Learned estimates of DFT results for possibly hypothetical materials

ML-r2SCAN with HSE06 band edges run on orthorhombic PtSnSe (Pca2₁), N(Se) defect, at the defect's most favorable μ limit (remark: further charges may be stable) finished: defect formation energy at the valence band maximum (q = -1) = 4.72 eV
ML-r2SCAN+rVV10 with HSE06 band edges run on orthorhombic Ba₂SrAs₄ (Fdd2), C(As) defect, at the defect's most favorable μ limit (remark: further charges may be stable) finished: defect formation energy at the valence band maximum (q = -1) = 4.43 eV
ML-r2SCAN+rVV10 with HSE06 band edges run on hexagonal Yb₃CuGeSe₇ (P6₃), B(Ge) defect, at the defect's most favorable μ limit (remark: further charges may be stable) finished: defect formation energy at the valence band maximum (q = -1) = 1.44 eV
ML-r2SCAN+rVV10 with HSE06 band edges run on orthorhombic Ag₃NbSe₂S₂ (Cmm2), F(Se) defect, at the defect's most favorable μ limit (remark: further charges may be stable) finished: defect formation energy at the valence band maximum (q = -1) = 4.09 eV
ML-r2SCAN with HSE06 band edges run on orthorhombic CaAl₄S₇ (Pmn2₁), Tb(Ca) defect, at the defect's most favorable μ limit (remark: further charges may be stable) finished: defect formation energy at the valence band maximum (q = -1) = 5.36 eV
ML-r2SCAN with HSE06 band edges run on orthorhombic B₂AlN₃ (Imm2), N(B) defect, at the defect's most favorable μ limit (remark: further charges may be stable) finished: defect formation energy at the valence band maximum (q = -1) = 11.32 eV
ML-r2SCAN+rVV10 with HSE06 band edges run on orthorhombic lithium indium diselenide, Sn(In) defect, at the defect's most favorable μ limit (remark: further charges may be stable) finished: defect formation energy at the valence band maximum (q = -1) = 2.90 eV
ML-r2SCAN with HSE06 band edges run on CuGaSe2 (I-42d), interstitial H, in the growth that favours it most (remark: further charges may be stable) finished: defect formation energy at the valence band maximum (q = -1) = 3.07 eV
ML-r2SCAN+rVV10 with HSE06 band edges run on rhombohedral CdAl₄Sb₄Se (R3m), Be(Al) defect, at the defect's most favorable μ limit (remark: further charges may be stable) finished: defect formation energy at the valence band maximum (q = -1) = 1.15 eV
ML-r2SCAN+rVV10 with HSE06 band edges run on orthorhombic CsNb₄Br₁₁ (Pmma), O(Br) defect, at the defect's most favorable μ limit (remark: further charges may be stable) finished: defect formation energy at the valence band maximum (q = -1) = 1.95 eV
ML-r2SCAN with HSE06 band edges run on rhombohedral ZnGaAsS (R3m), C(As) defect, at the defect's most favorable μ limit (remark: further charges may be stable) finished: defect formation energy at the valence band maximum (q = -1) = 2.22 eV
ML-r2SCAN with HSE06 band edges run on monoclinic BaNi₂S₄ (P2₁/m), As(S) defect, at the defect's most favorable μ limit (remark: further charges may be stable) finished: defect formation energy at the valence band maximum (q = -1) = 2.28 eV
ML-r2SCAN with HSE06 band edges run on La4V2O11 (P-1), N on O's site, in the growth that favours it most (remark: further charges may be stable) finished: defect formation energy at the valence band maximum (q = -1) = 4.44 eV
ML-r2SCAN with HSE06 band edges run on cubic lutetium stannate (Fd3̄m), Hᵢ defect, at the defect's most favorable μ limit (remark: further charges may be stable) finished: defect formation energy at the valence band maximum (q = -1) = 5.71 eV
ML-r2SCAN with HSE06 band edges run on Mg2C (Fm-3m), B on C's site, in the growth that favours it most (remark: further charges may be stable) finished: defect formation energy at the valence band maximum (q = -1) = 2.56 eV
ML-r2SCAN+rVV10 with HSE06 band edges run on tetragonal Ba₃TiS₅ (I4/mcm), Sr(Ba) defect, at the defect's most favorable μ limit (remark: further charges may be stable) finished: defect formation energy at the valence band maximum (q = -1) = 2.63 eV
ML-r2SCAN+rVV10 with HSE06 band edges run on triclinic ZnIn₂Se₂S₂ (P1), Hᵢ defect, at the defect's most favorable μ limit (remark: further charges may be stable) finished: defect formation energy at the valence band maximum (q = -1) = 3.75 eV
ML-r2SCAN+rVV10 with HSE06 band edges run on rhombohedral B₆WO₁₂ (R3̄), B(W) defect, at the defect's most favorable μ limit (remark: further charges may be stable) finished: defect formation energy at the valence band maximum (q = -1) = 6.64 eV
ML-r2SCAN with HSE06 band edges run on orthorhombic Na₂PtSe₂ (Cmc2₁), F(Se) defect, at the defect's most favorable μ limit (remark: further charges may be stable) finished: defect formation energy at the valence band maximum (q = -1) = 3.30 eV
ML-r2SCAN with HSE06 band edges run on AlN (Fm-3m), Ti on Al's site, in the growth that favours it most (remark: further charges may be stable) finished: defect formation energy at the valence band maximum (q = -1) = 6.00 eV
ML-r2SCAN+rVV10 with HSE06 band edges run on tetragonal ordered Cd₀.₅Zn₀.₅Te (I4̄2d), Li(Cd) defect, at the defect's most favorable μ limit (remark: further charges may be stable) finished: defect formation energy at the valence band maximum (q = -1) = 0.91 eV
ML-r2SCAN with HSE06 band edges run on trigonal CaZn₂N₂ (P3̄m1), V(Ca) defect, at the defect's most favorable μ limit (remark: further charges may be stable) finished: defect formation energy at the valence band maximum (q = -1) = 3.29 eV
ML-r2SCAN with HSE06 band edges run on tetragonal Zr₂Pt₂GaBi (I4̄2d), Sn(Bi) defect, at the defect's most favorable μ limit (remark: further charges may be stable) finished: defect formation energy at the valence band maximum (q = -1) = 0.50 eV
ML-r2SCAN+rVV10 with HSE06 band edges run on hexagonal actinium bromide (P6₃/m), V(Br) defect, at the defect's most favorable μ limit (remark: further charges may be stable) finished: defect formation energy at the valence band maximum (q = -1) = 5.78 eV
ML-r2SCAN+rVV10 with HSE06 band edges run on Cd3Se2S (Cc), Ga on Cd's site, in the growth that favours it most (remark: further charges may be stable) finished: defect formation energy at the valence band maximum (q = -1) = 3.31 eV
ML-r2SCAN+rVV10 with HSE06 band edges run on monoclinic Sr₆SeS₅ (C2/m), N(Se) defect, at the defect's most favorable μ limit (remark: further charges may be stable) finished: defect formation energy at the valence band maximum (q = -1) = 3.28 eV
ML-r2SCAN with HSE06 band edges run on monoclinic ordered Ge₀.₃₁₂₅Si₀.₆₈₇₅ (Cm), Ti(Ge) defect, at the defect's most favorable μ limit (remark: further charges may be stable) finished: defect formation energy at the valence band maximum (q = -1) = 3.10 eV
ML-r2SCAN with HSE06 band edges run on BaGe2As2 (P42mc), Ba vacancy, in the growth that favours it most (remark: further charges may be stable) finished: defect formation energy at the valence band maximum (q = -1) = 1.16 eV
ML-r2SCAN with HSE06 band edges run on tetragonal SrZnAsF (P4/nmm), F(As) defect, at the defect's most favorable μ limit (remark: further charges may be stable) finished: defect formation energy at the valence band maximum (q = -1) = 3.31 eV
ML-r2SCAN with HSE06 band edges run on tetragonal ordered Mg₀.₅Cd₀.₅SiP₂ (I4̄), Hᵢ defect, at the defect's most favorable μ limit (remark: further charges may be stable) finished: defect formation energy at the valence band maximum (q = -1) = 3.44 eV
ML-r2SCAN with HSE06 band edges run on triclinic MnIn₃Ga₈Cu₄S₈ (P1̄), V(In) defect, at the defect's most favorable μ limit (remark: further charges may be stable) finished: defect formation energy at the valence band maximum (q = -1) = 1.22 eV
ML-r2SCAN+rVV10 with HSE06 band edges run on tetragonal MgIn₂SnAs₄ (I4̄2m), Al(Sn) defect, at the defect's most favorable μ limit (remark: further charges may be stable) finished: defect formation energy at the valence band maximum (q = -1) = 0.96 eV